Surrogate-model predictions

With ML-estimated hybrid DFT (HSE06), we obtain for substitutional gallium on the lanthanum site next to substitutional carbon on the oxygen site in hexagonal lanthanum oxide (P-3m1) a binding energy (Fermi level in the middle of the gap, > 0 is attractive) of 1.95 eV. With ML-estimated hybrid DFT (HSE06), we obtain for copper at an interstitial site next to substitutional magnesium on the silicon site in alpha-quartz silica (P3_221) a binding energy ((Mg_{Si}–Cu_{i})⁰ from Mg_{Si}¹⁻ + Cu_{i}¹⁺, > 0 is attractive) of 2.7 eV. Calculations on In on Hf's site next to Na on Hf's site in monoclinic HfO2 (P21/c) with ML-hybrid DFT (HSE06) yield a binding energy (neutral defects, > 0 is attractive) of 0.86 eV. With ML-predicted hybrid DFT (HSE06), we obtain for iron at an interstitial site next to substitutional iron on the titanium site in antiferrodistortive strontium titanate a binding energy ((Fe_{Ti}–Fe_{i})⁴⁺ from Fe_{Ti}¹⁺ + Fe_{i}³⁺, > 0 is attractive) of 0.06 eV. Calculations on substitutional zinc on the gallium site next to substitutional tungsten on the gallium site in beta-gallium oxide with ML-estimated hybrid DFT (HSE06) (remark: shallow levels aren't counted) yield a donor ionization energy (1+/0) of 1.34 eV. With ML-estimated hybrid DFT (HSE06), we obtain for interstitial cobalt (Co_{i}) diffusion in germanium (neutral charge state) a migration barrier of 0.14 eV. With ML-predicted DFT (r2SCAN), we obtain for As migration by the vacancy mechanism in Al2O3 (R-3c) (corundum, on O's site, paired with a vacancy of O, charge -1) a migration barrier of 4.67 eV. Calculations on substitutional beryllium on the silicon site next to substitutional arsenic on the silicon site in zincblende Si0.5Ge0.5 (modeled as an ordered alloy) with ML-hybrid DFT (HSE06) yield a binding energy (neutral defects, > 0 is attractive) of 1.68 eV. With ML-estimated hybrid DFT (HSE06), we obtain for a missing boron atom next to substitutional lithium on the boron site in h-boron nitride a binding energy ((Li_{B}–v_{B})¹⁻ from Li_{B}⁰ + v_{B}¹⁻, > 0 is attractive) of 3.43 eV. With surrogate hybrid DFT (HSE06), we obtain for Ga on As's site next to interstitial Co in zinc-blende GaAs (F-43m) (remark: shallow levels aren't counted) a transition level ε(1+/0) measured from the VBM of 0.25 eV. With ML-hybrid DFT (HSE06), we obtain for substitutional platinum on the carbon site next to substitutional beryllium on the silicon site in zincblende silicon carbide a binding energy (neutral defects, > 0 is attractive) of 4.46 eV. With ML-predicted hybrid DFT (HSE06), we obtain for S on O's site next to a vacancy of Hf in HfZrO4 (Pc) (an ordered alloy) a binding energy (neutral defects, > 0 is attractive) of 6.15 eV.